Estimated by a model fitted to DFT

compound, theory, remark, result
fcc Pt(100) on a hexagonal Ta2AlC(0001) substrate, ML-estimated r2SCAN+rVV10, -, separation work 7 J/m^2
A15 Cr3Si(110) on a tetragonal TiAl(101) substrate, ML-estimated r2SCAN+rVV10, -, separation work 4.48 J/m^2
cubic CoSi(111) on a cubic LaRh2(111) substrate, ML-estimated r2SCAN+rVV10, -, separation work 3.69 J/m^2
Fd-3m LiGa(111) on P4/mmm TaRu(101), ML-estimated r2SCAN+rVV10, -, separation work 2.3 J/m^2
La(001) on HfO2(−111) (baddeleyite type), ML-estimated r2SCAN+rVV10, this method failed a lab check: a work of adhesion's change between two substrates, ideal work of separation (W_sep) 1.55 J/m^2
rhombohedral PdCoO2(0001) on a cubic SrZrO3(100) substrate, ML-estimated r2SCAN+rVV10, this method failed a lab check: work of separation, separation work 2.39 J/m^2
P-3m1 TiTe2(0001) on P42/mnm ZnF2(100), ML-estimated r2SCAN+rVV10, this method failed a lab check: work of separation, separation work 0.3 J/m^2
hexagonal Na3As(0001) on a trigonal SrGeTeO6(0001) substrate, ML-estimated r2SCAN+rVV10, -, separation work 1.42 J/m^2
MoSi2-type TaNi2(110) on a cubic TaN(100) substrate, ML-estimated r2SCAN+rVV10, -, separation work 3.09 J/m^2
hexagonal Nb3S4(10-10) on a cubic MgPd(100) substrate, ML-estimated r2SCAN+rVV10, -, separation work 1.86 J/m^2
WC-type MoP(0001) on a rhombohedral IrF3(01-12) substrate, ML-estimated r2SCAN+rVV10, this method failed a lab check: work of separation, separation work 3.01 J/m^2
Pmmn RuB2(001) on Pnma SrCaGe(001), ML-estimated r2SCAN+rVV10, this method failed a lab check: work of separation, separation work 2.25 J/m^2
I4/mcm Ta2Si(112) on Fd-3m LiGa(111), ML-estimated r2SCAN+rVV10, -, separation work 2.2 J/m^2
rhombohedral Ba3Nb2O8(01-12) on an orthorhombic Mg2SiO4(100) substrate, ML-estimated r2SCAN+rVV10, -, separation work 1.05 J/m^2
Im-3m Li(100) on Pm-3m Ti3InN(100), ML-estimated r2SCAN+rVV10, -, separation work 1.58 J/m^2
Re(0001) on BaO-ended BaZrO3(001) (cubic perovskite structure), ML-estimated r2SCAN+rVV10, this method failed a lab check: a work of adhesion's change between two substrates, ideal work of separation (W_sep) 0.82 J/m^2